Surrogate-model predictions for real and hypothetical materials:

## CdCl$_{12}$K$_4$Sb$_2$ (space group R-3m, #166)
ML-r²SCAN+rVV10 results
vibrational free energy (600 K): -225 meV/atom

## ytterbium oxyselenide (Yb$_2$O$_2$Se) (space group P-3m1, #164)
ML-r2SCAN results
vibrational free energy (600 K): -115 meV/atom

## BeFe$_4$S$_{20}$Si$_2$Zn$_9$ (space group I-4m2, #119)
ML-r2SCAN results
vibrational free energy (600 K): -109 meV/atom

## Ir$_2$NbO$_7$P (space group Cm, #8)
ML-r²SCAN+U results
vibrational free energy (600 K): -27 meV/atom

## Ni$_7$O$_{10}$Sc$_2$ (space group P-1, #2)
ML-r²SCAN+U results
vibrational free energy (600 K): -43 meV/atom

## GdZnAsO (space group R-3m)
ML-r2SCAN results
vibrational free energy (600 K): -139 meV/atom

## lanthanum niobate (LaNbO$_4$) (space group I4$_1$/a, #88)
ML-r2SCAN results
vibrational free energy (600 K): -66 meV/atom

## La3Cu4ScO8 (space group P63/mmc)
ML-r²SCAN+U results
vibrational free energy (600 K): -101 meV/atom

## AlCuYb (space group P-62m, #189)
ML-r2SCAN results
vibrational free energy (600 K): -176 meV/atom

## N$_4$SiTi$_5$ (space group R-3m, #166)
ML-r2SCAN results
vibrational free energy (600 K): -29 meV/atom

## FrRbS$_2$ (space group Imm2, #44)
ML-r²SCAN+rVV10 results
vibrational free energy (600 K): -241 meV/atom

## Y3Sn (space group Pm-3n)
ML-r2SCAN results
vibrational free energy (600 K): -221 meV/atom

## Cu$_2$HfIr$_2$Se$_4$Te$_2$ (space group P-1, #2)
ML-r2SCAN results
vibrational free energy (600 K): -179 meV/atom

## Lu6NiSn2S14 (space group P3)
ML-r2SCAN results
vibrational free energy (600 K): -144 meV/atom

## AlLaSeTe (space group P2$_1$, #4)
ML-r2SCAN results
vibrational free energy (600 K): -187 meV/atom

## Ir$_2$Sc (space group P6$_3$/mmc, #194)
ML-r2SCAN results
vibrational free energy (600 K): -179 meV/atom

## Ba$_3$O$_9$Ti$_2$V (space group P6$_3$/mmc, #194)
ML-r²SCAN+U results
vibrational free energy (600 K): -66 meV/atom

## GaMnZn$_2$ (space group P4/mmm, #123)
ML-r2SCAN results
vibrational free energy (600 K): -163 meV/atom

## vanadium(III) chloride (VCl$_3$) (space group P-1, #2)
ML-r²SCAN+U+rVV10 results
vibrational free energy (600 K): -130 meV/atom

## BaSb (space group P-62m)
ML-r²SCAN+rVV10 results
vibrational free energy (600 K): -258 meV/atom

## Ag$_{10}$Bi$_2$Ga$_5$In$_3$S$_{20}$ (space group P2/c, #13)
ML-r²SCAN+rVV10 results
vibrational free energy (600 K): -176 meV/atom

## Ca$_4$O$_6$Pt (space group R-3c, #167)
ML-r2SCAN results
vibrational free energy (600 K): -60 meV/atom

## Lu$_4$O$_{16}$P$_3$V (space group P1, #1)
ML-r2SCAN results
vibrational free energy (600 K): -20 meV/atom

## H$_{38}$C$_{31}$N$_2$O$_4$ (space group P1, #1)
ML-r²SCAN+rVV10 results
vibrational free energy (600 K): 141 meV/atom